Values estimated by a neural network (not simulated directly)

| formula | space group | system | theory | remark | transition level above valence band (0/-1) [eV] |
|---|---|---|---|---|---|
| Rb3Zn2F7 | #139 | Ag at the Zn position | ML-r2SCAN with HSE06 band edges | further charges may be stable | 3.03 |
| HgCdTe2 | #156 | Ti at the Hg position | ML-r2SCAN+rVV10 with HSE06 band edges | further charges may be stable | 0.92 |
| Na3Tm2InSe6 | #12 | Zn at the In position | ML-r2SCAN+rVV10 with HSE06 band edges | further charges may be stable; 4f levels left out | 0.38 |
| Po3GeO8 | #121 | Cl at the O position | ML-HSE06 | further charges may be stable | 3.26 |
| SrTaF7 | Pa-3 | interstitial F | ML-HSE06 | further charges may be stable | 2.53 |
| lithium hexathiohypodiphosphate (Li4P2S6) | #164 | N at the S position | ML-r2SCAN with HSE06 band edges | further charges may be stable | 0.66 |
| BaSr2As2 | #164 | Er at the Sr position | ML-HSE06 | further charges may be stable; 4f levels left out | 2.16 |
| Mg2ZnAs2 | #72 | As interstitial | ML-r2SCAN with HSE06 band edges | further charges may be stable | 0.49 |
| magnesium cyanamide (MgCN2) | #194 | Li at the Mg position | ML-DD-RSH-CAM | further charges may be stable | 1.20 |
| GeSi2O6 | C2/c | F on Ge's site | ML-r2SCAN with HSE06 band edges | further charges may be stable | 3.11 |
| TlTiO(PO4) | Pnna | Tl vacancy | ML-r2SCAN with HSE06 band edges | further charges may be stable | 0.93 |
| Lu2WO6 | P212121 | interstitial H | ML-DD-RSH-CAM | further charges may be stable | 5.61 |
| ScSbSe3S | P-1 | F on S's site | ML-DD-RSH-CAM | further charges may be stable | 0.93 |
| BiCuW2O8 | #2 | Te at the O position | ML-r2SCAN with HSE06 band edges | further charges may be stable | 1.21 |
| Zn3TeS2 | #9 | O at the Te position | ML-r2SCAN with HSE06 band edges | further charges may be stable | 2.32 |
| aluminum fluoride (AlF3) | #167 | Be at the Al position | ML-HSE06 | further charges may be stable | 2.20 |